# Learned estimates of DFT results for possibly hypothetical materials (not simulated directly)

| crystal | space group | method | remark | result |
|---|---|---|---|---|
| Ba(110)/Pt2Si(100) interface | - | ML-r2SCAN+rVV10 | this method failed a lab check | W_sep 2.5 J/m² |
| F-43m InAs(111)A on Pnma SnSe(100) | - | ML-r2SCAN+rVV10 with HSE06 band edges | - | valence band offset E_v(film) − E_v(substrate) 0.3 eV |
| Fm-3m Ac(100) on R-3m KNdSe2(10-14) | - | ML-r2SCAN+rVV10 with HSE06 band edges | this method failed a lab check; 4f levels left out | electron barrier height 0.2 eV |
| Nb2CdSn2Se8 | P-4m2 | ML-r2SCAN+rVV10 | - | E_f -0.6 eV atom⁻¹ |
| PbFeF6 | R-3 | ML-r2SCAN+U and HSE06 | - | low-frequency dielectric constant 9 |
| amorphous As89Zr11 oxide | - | ML-r2SCAN | a learned potential made the glass | static relative permittivity 9 |
| EuPd2Ge2 | I4/mmm | ML-PBEsol | - | ρ(300 K) 25 μΩ-cm |
| Cu2Pt3Y(001) surface | Pnma | ML-r2SCAN | - | vacuum work function 4.6 eV |